| formula | symmetry | theory | remark | current spin polarization [%] |
|---|---|---|---|---|
| Re3CoOs | Ama2 | ML-r2SCAN | - | -4 |
| Y2Ni9Ag | Cmmm | ML-r2SCAN | - | 16 |
| Cu5Ge2S7 | C2 | ML-r2SCAN | - | -26 |
| SrAgMnSe3 | P21/m | ML-r2SCAN | - | 98 |
| Ba3Ca2CuN3 | P4mm | ML-r2SCAN | - | 11 |
| VNd2Ru | F-43m | ML-r2SCAN | 4f moments left out | -6 |
| MnSbS | P21/c | ML-r2SCAN | - | 78 |
| Y2HfCo9 | R-3m | ML-r2SCAN | - | 42 |
| In3Co13Ge3Pt2Rh3 | F-43m | ML-r2SCAN | - | 75 |
| CrTiMg4 | C2/m | ML-r2SCAN | - | 12 |
| Mn3RhAg8 | R-3m | ML-r2SCAN+rVV10 | - | 37 |
| In2TaCo | P4/mmm | ML-r2SCAN | - | 6 |
| Sc4Ni2RuGa | R-3m | ML-r2SCAN | - | 14 |
| Gd6MgFeCu2Ni | P4bm | ML-r2SCAN | - | -2 |
| TcIrC | P-62m | ML-r2SCAN | - | 4 |
| SrCr3N | P21/c | ML-r2SCAN+rVV10 | - | 10 |
| Ti5MnSb2 | I4/mcm | ML-r2SCAN | - | 11 |
| Cr3Ni2Si2 | R3m | ML-r2SCAN | - | 19 |
| BaEu2NiO5 | Immm | ML-r2SCAN+U | - | 100 |
| La2CuSn | Fm-3m | ML-r2SCAN | - | 4 |
| TiNi9Sn2 | P4/mmm | ML-r2SCAN | - | 14 |
| SrSbUO2 | I4mm | ML-r2SCAN | - | 8 |
| Ta3Cr10Ir5 | P-1 | ML-r2SCAN | - | -2 |
| Sn2VO5 | Cc | ML-r2SCAN+U | - | 93 |
| La12MnCoPt4 | Amm2 | ML-r2SCAN | - | 1 |
| NbMn4Ni15 | P4/mmm | ML-r2SCAN | - | 27 |
| MnFeNiIr | Pmmm | ML-r2SCAN | - | 26 |
| LaNi2GaSi | P4/nmm | ML-r2SCAN | - | 9 |
| MgAl5Zn3Ru6Rh2 | Pm | ML-r2SCAN | - | 9 |
| Nb2TiMnSi2 | P-4m2 | ML-r2SCAN | - | -10 |
| CaFeCN | P4/nmm | ML-r2SCAN | - | -4 |
| Pu2Pa2S7 | Imm2 | ML-r2SCAN | - | 95 |